Estimates from a network trained on simulations for known or invented materials.

We ran ML-DFT-r2SCAN on Tb on top of BeTe(110) and found that its interfacial energy is -1.88 J m-2.

We ran ML-DFT-r2SCAN on NbPd3 on top of CdTe(001) and found that its interfacial energy is 0.65 J m-2.

When Sc5Pb3 on top of ZnTe(110) is calculated with ML-DFT-r2SCAN, the interfacial energy is -0.53 J m-2.

We ran ML-DFT-r2SCAN on NbPtSi on top of InGaAs2(001) and found that its interfacial energy is 1.22 J m-2.

We ran ML-DFT-r2SCAN on CaSn3 on top of 4H-SiC(0001) and found that its interfacial energy is 1.35 J m-2.

We ran ML-DFT-r2SCAN on VSn2 on top of BP(110) and found that its interfacial energy is 1.58 J m-2.

When La2Sn5 on GaN(000-1) is calculated with ML-DFT-r2SCAN, the interfacial energy is 0.99 J m-2.

When NbAl3 on c-BN(110) is calculated with ML-DFT-r2SCAN, the interfacial energy is 3.58 J m-2.

When Sc5Si3 on top of CdS(0001) is calculated with ML-DFT-r2SCAN, the interfacial energy is -1.67 J m-2.

When MgPd on top of GaAs(001) is calculated with ML-DFT-r2SCAN, the interfacial energy is 0.73 J m-2.

When Tm on top of SiGe(001) is calculated with ML-DFT-r2SCAN, the interfacial energy is -2.55 J m-2.

We ran ML-DFT-r2SCAN on TiB on top of AlP(001) and found that its interfacial energy is 1.14 J m-2.

We ran ML-DFT-r2SCAN on Re on top of diamond(001) and found that its interfacial energy is 4.23 J m-2.

We ran ML-DFT-r2SCAN on PdZn on top of AlGaN2(10-10) and found that its interfacial energy is 2.03 J m-2.

We ran ML-DFT-r2SCAN on PdZn on AlN(000-1) and found that its interfacial energy is 2.12 J m-2.

We ran ML-DFT-r2SCAN on Sc3In on top of GaN(000-1) and found that its interfacial energy is -2.69 J m-2.